Al15O16 (P1) was studied in ML-HSE06, where its predicted E_gap equals 0.8 eV.